| formula | symmetry | case | theory | remark | result |
|---|---|---|---|---|---|
| cubic BN (110)/TlErS2 (0001) stack | - | - | ML-r2SCAN+rVV10 | this method failed a lab check | work of separation 0.19 J/m² |
| a-Si27.7Na5.1Al3.6O63.5 | - | - | ML-r2SCAN with HSE06's shift | a learned potential made the glass; this method failed a lab check | estimated Tauc gap 6.90 eV |
| 1L-MoS2 in contact with TiSe2 | - | - | ML-r2SCAN+rVV10 with HSE06 band edges | this method failed a lab check | electron barrier 1.24 eV |
| trigonal La2O3 (0001) covered by ThTe (110) | - | - | ML-r2SCAN+rVV10 with HSE06 band edges | this method failed a lab check | electron barrier 0.87 eV |
| Na2S3 | Cmc21 | interstitial Na | ML-hybrid DFT (HSE06) | further charges may be stable | transition level above valence band (+1/0) 1.87 eV |
| Cs2ZrTi3O9 | P63/m | - | ML-DFT (r2SCAN) | - | electronic permittivity by r2SCAN 3.61 |
| BaZr0.25Ti0.75O3/BaSn0.5Ge0.5O3 on Sr0.5Pb0.5Zr0.5Ti0.5O3(001) | - | - | an ML model of a dielectric-dependent hybrid with spin–orbit coupling | this method failed a lab check | hole barrier from the first layer into the second 0.12 eV |
| InSb0.5625P0.4375/Ge0.71875Si0.28125 heterostructure, (110) orientation, at the in-plane lattice constant of Ge | - | - | ML-HSE06 with spin–orbit coupling | this method failed a lab check | hole barrier from the first layer into the second 0.57 eV |